Learned estimates of DFT results for possibly hypothetical materials (not calculations).

Task: estimate the ML-r2SCAN+rVV10 result for Ba5Ga2As6 in Pbam (remark: without LO-TO splitting).
Answer: ω$_{max}$(Γ) 248 cm⁻¹

Q: What does ML-r2SCAN+rVV10 give for Mg$_5$Zn$_2$AlSbTe$_7$ in #25 (remark: without LO-TO splitting)?
A: The ω$_{max}$(Γ) is 325 cm⁻¹.

Task: estimate the ML-DFT-r2SCAN result for SrCaGa$_4$O$_8$ in #4 (remark: without LO-TO splitting).
Answer: ω$_{max}$(Γ) 793 cm⁻¹

Q: What does ML-DFT-r2SCAN give for MnTaTiSe4 in Cm (remark: without LO-TO splitting)?
A: The ω$_{max}$(Γ) is 290 cm⁻¹.

Q: What does ML-r2SCAN+rVV10 give for Ca$_5$Sn$_2$As$_6$ in #55 (remark: without LO-TO splitting)?
A: The ω$_{max}$(Γ) is 260 cm⁻¹.

Q: What does ML-PBE0 give for ZnCl$_2$ in #227 (remark: without LO-TO splitting)?
A: The ω$_{max}$(Γ) is 283 cm⁻¹.

Task: estimate the ML-DFT-r2SCAN result for Ti$_3$BBi in #63 (remark: without LO-TO splitting).
Answer: ω$_{max}$(Γ) 599 cm⁻¹

Task: estimate the ML-r2SCAN+rVV10 result for Si$_3$Te$_2$Se$_2$S$_2$ in #164 (remark: without LO-TO splitting).
Answer: ω$_{max}$(Γ) 514 cm⁻¹

Q: What does ML-DFT-r2SCAN give for CaAl2SiO6 in P21/c (remark: without LO-TO splitting)?
A: The ω$_{max}$(Γ) is 993 cm⁻¹.

Q: What does ML-r2SCAN+rVV10 give for ordered Ca$_{0.75}$Sr$_{0.25}$S in #65 (remark: without LO-TO splitting)?
A: The ω$_{max}$(Γ) is 290 cm⁻¹.

Q: What does ML-DFT-r2SCAN give for BiGaO$_3$ in #62 (remark: without LO-TO splitting)?
A: The ω$_{max}$(Γ) is 629 cm⁻¹.

Q: What does ML-r2SCAN+U give for NiYScO$_4$ in #91 (remark: without LO-TO splitting)?
A: The ω$_{max}$(Γ) is 651 cm⁻¹.

Q: What does ML-DFT-r2SCAN give for Y$_2$Sc$_3$In$_3$Se$_6$O$_6$ in #2 (remark: without LO-TO splitting)?
A: The ω$_{max}$(Γ) is 634 cm⁻¹.

Q: What does ML-r2SCAN+U give for HfV2O6 in Pmn21 (remark: without LO-TO splitting)?
A: The ω$_{max}$(Γ) is 813 cm⁻¹.

Task: estimate the ML-r2SCAN+rVV10 result for SrAgBiS3 in P21/m (remark: without LO-TO splitting).
Answer: ω$_{max}$(Γ) 262 cm⁻¹

Task: estimate the ML-DFT-r2SCAN result for Tl$_3$MoO$_6$ in #146 (remark: without LO-TO splitting).
Answer: ω$_{max}$(Γ) 682 cm⁻¹

Q: What does ML-DFT-r2SCAN give for LuCoSb in #216 (remark: without LO-TO splitting)?
A: The ω$_{max}$(Γ) is 187 cm⁻¹.

Task: estimate the ML-DFT-r2SCAN result for Rb$_2$La$_3$Zr$_2$HO$_{10}$ in #148 (remark: without LO-TO splitting).
Answer: ω$_{max}$(Γ) 2048 cm⁻¹

Q: What does ML-DFT-r2SCAN give for Ba$_3$GePt$_2$O$_9$ in #8 (remark: without LO-TO splitting)?
A: The ω$_{max}$(Γ) is 720 cm⁻¹.

Q: What does ML-DFT-r2SCAN give for SrSc$_4$Si$_7$GeO$_{23}$ in #188 (remark: without LO-TO splitting)?
A: The ω$_{max}$(Γ) is 1152 cm⁻¹.

Q: What does ML-DFT-r2SCAN give for Fe$_6$Si$_{10}$O$_{29}$ in #2 (remark: without LO-TO splitting)?
A: The ω$_{max}$(Γ) is 1213 cm⁻¹.

Task: estimate the ML-r2SCAN+rVV10 result for CdInSbSe in #160 (remark: without LO-TO splitting).
Answer: ω$_{max}$(Γ) 193 cm⁻¹

Task: estimate the ML-HSEsol result for BeAl3As3Te in Pmn21 (remark: without LO-TO splitting).
Answer: ω$_{max}$(Γ) 500 cm⁻¹

Q: What does ML-r2SCAN+rVV10 give for C$_3$H$_6$ClNO in #14 (remark: without LO-TO splitting)?
A: The ω$_{max}$(Γ) is 3473 cm⁻¹.

Task: estimate the ML-DFT-r2SCAN result for Ga$_4$SnO$_8$ in #12 (remark: without LO-TO splitting).
Answer: ω$_{max}$(Γ) 786 cm⁻¹

Task: estimate the ML-r2SCAN+U result for YSnGeO$_5$ in #124 (remark: without LO-TO splitting).
Answer: ω$_{max}$(Γ) 789 cm⁻¹

Task: estimate the ML-DFT-r2SCAN result for ScZrCSe in #187 (remark: without LO-TO splitting).
Answer: ω$_{max}$(Γ) 533 cm⁻¹

Q: What does ML-r2SCAN+U+rVV10 give for BaCrLa$_2$F$_8$ in #2 (remark: without LO-TO splitting)?
A: The ω$_{max}$(Γ) is 437 cm⁻¹.

Task: estimate the ML-DFT-r2SCAN result for Ti5Si3As4Pd6 in I41/amd (remark: without LO-TO splitting).
Answer: ω$_{max}$(Γ) 397 cm⁻¹

Q: What does ML-r2SCANh give for Ba$_3$CaTi$_2$O$_8$ in #164 (remark: without LO-TO splitting)?
A: The ω$_{max}$(Γ) is 865 cm⁻¹.

Q: What does ML-DFT-r2SCAN give for Ba$_{20}$Ta$_8$O$_{39}$ in #5 (remark: without LO-TO splitting)?
A: The ω$_{max}$(Γ) is 786 cm⁻¹.

Task: estimate the ML-r2SCANh result for Y$_3$Sn$_6$P$_{11}$ in #100 (remark: without LO-TO splitting).
Answer: ω$_{max}$(Γ) 389 cm⁻¹